Approximate values from a learned model for known or invented materials (not first-principles results).

We ran ML-r²SCAN+U on the (110) surface of Ga2O3 [P1] and found that its ionization energy is 7.49 eV.

When LaGeNbSe5 [F222] is calculated with ML-HSE06 + spin-orbit coupling, the CBM effective mass is 0.67 m_e.

When rhombohedral SnSr<sub>3</sub>Te<sub>4</sub> (0001) [R-3m, #166] is calculated with ML-r²SCAN, the ionization energy is 5.18 eV.

We ran ML-HSE06 + spin-orbit coupling on a Zn<sub>0.5625</sub>Cd<sub>0.4375</sub>S/In<sub>0.0625</sub>Ga<sub>0.9375</sub>As heterostructure, strained to In<sub>0.1875</sub>Ga<sub>0.8125</sub>As (001) (remark: this method failed a lab check) and found that its VBM of the first layer relative to the second layer is -1.41 eV.

We ran ML-r²SCAN on monoclinic Ba<sub>2</sub>Li<sub>2</sub>O<sub>3</sub> [C2/m, #12] and found that its bulk modulus is 63 GPa.

We ran ML-r²SCAN with hybrid band edges on the Sr<sub>0.7</sub>Mg<sub>0.3</sub>O/monolayer MoS<sub>2</sub> insulator-semiconductor interface (remark: a learned potential made the glass; this method failed a lab check) and found that its ΔE<sub>c</sub> (barrier for electrons) is 3.18 eV.

When a Mo dopant on a Cd site in cubic ordered Cd<sub>0.125</sub>Zn<sub>0.875</sub>Se [F-43m, #216] is calculated with ML-r²SCAN with HSE06 band edges (remark: further charges may be stable), the (0/−) thermodynamic transition level above the valence band edge is 2.34 eV.

When a β-Al<sub>1.25</sub>Ga<sub>0.75</sub>O<sub>3</sub>/β-Al<sub>0.75</sub>Ga<sub>1.25</sub>O<sub>3</sub> heterostructure, strained to β-Al<sub>0.25</sub>Ga<sub>1.75</sub>O<sub>3</sub> (001) is calculated with an ML model of a dielectric-dependent hybrid + spin-orbit coupling (remark: this method failed a lab check), the VBM of the first layer relative to the second layer is -0.13 eV.

When LaPtReO6 [P1] is calculated with ML-r²SCAN, the hole effective mass is 5.5 m_e.

When amorphous Hf<sub>0.69</sub>Ta<sub>0.21</sub>Y<sub>0.1</sub>O<sub>x</sub> is calculated with ML-r²SCAN+rVV10 (remark: a learned potential made the glass), the density (d) is 8.82 g cm⁻³.

When amorphous S51Y24Ru19Ti6 oxynitride with 30% N is calculated with ML-HSE06 (remark: a learned potential made the glass), the predicted E<sub>gap</sub> (incl. tail states) is 3.18 eV.

We ran ML-r²SCAN with HSE06's shift on amorphous Hf49Lu23Al19Zr9 oxide (remark: a learned potential made the glass; this method failed a lab check) and found that its predicted optical band gap (Tauc) is 5.48 eV.

We ran ML-r²SCAN on monoclinic TaNaSF<sub>4</sub> [Pm, #6] and found that its modulus of rigidity (G) is 10.0 GPa.

We ran ML-r²SCAN+rVV10 on K6OS2 [P-3m1] and found that its hole effective mass is 10.1 m_e.

We ran ML-r²SCAN+rVV10 on monoclinic GaSbS<sub>4</sub> [P2/m, #10] (temperature: 300) and found that its isotope-pure κ<sub>ph</sub> at T = 300 K, averaged over directions (BTE, r2SCAN) is 7.0 W m-1 K-1.

When the crystalline NbTiC<sub>2</sub>–HfO<sub>2</sub> interface is calculated with ML-r²SCAN (remark: a learned potential made the glass; this method failed a lab check), the effective work function of the metal on the dielectric is 4.17 eV.

We ran ML-r²SCAN on tetragonal Ho<sub>3</sub>Na<sub>2</sub>KF<sub>12</sub> (110) [I-4m2, #119] and found that its specific surface energy is 0.58 J m-2.

When Pd(111)/MgGa<sub>2</sub>O<sub>4</sub>(001) is calculated with ML-r²SCAN+rVV10 with HSE06 band edges, the barrier height Φ<sub>Bn</sub> is 2.13 eV.

We ran ML-r²SCAN+D3 on amorphous Si–As–S (12 at.% Si, 26 at.% As and 62 at.% S) (remark: a learned potential made the glass) and found that its energy of formation per atom is -0.27 eV atom⁻¹.

We ran ML-r²SCAN on tetragonal AlLiO<sub>2</sub> [I-42d, #122] (remark: without LO-TO splitting) and found that its top zone-centre optical mode is 791 1/cm.

When tetragonal CuNaO<sub>2</sub> (100) [P-4m2, #115] is calculated with ML-r²SCAN+U+rVV10, the ionization energy is 5.95 eV.

When an In<sub>0.25</sub>Al<sub>0.6875</sub>Ga<sub>0.0625</sub>As/In<sub>0.375</sub>Al<sub>0.375</sub>Ga<sub>0.25</sub>As heterostructure, strained to GaAs (001) is calculated with ML-HSE06 + spin-orbit coupling (remark: this method failed a lab check), the VBM of the first layer relative to the second layer is -0.21 eV.

When monoclinic Ir<sub>8</sub>Rh<sub>2</sub>Fe [C2/m, #12] is calculated with ML-r²SCAN, the plasma frequency is 3.77 eV.

When cubic TaSc<sub>3</sub>O<sub>6</sub> (111) [Ia-3, #206] is calculated with ML-r²SCAN, the ionization energy is 3.33 eV.